Estimates, from a fitted model

For each compound: ML-estimated bandgap [eV]; ML-estimated Debye temperature Θ_D [kelvin]; ML-estimated mean atomic volume [Å³]
Sn0.97Ge0.03Se 0.9, 190, 26.7
CdCu2SnSe2.72S1.28 1.1, 231, 23.2
Cs7Au4.6Bi0.4O2 1.4, 105, 35.9
Nb2AgAsS10 1.7, 238, 22.1
Ga1.9Cu0.05S2.95 2.8, 315, 21.4
NbAlInBiO7 3.2, 404, 12.32
Mg0.01Cd0.99Te 1.5, 158, 33.3
rhombohedral B4.8Al1.2P (R-3m, No. 166) 2.8, 1050, 9.87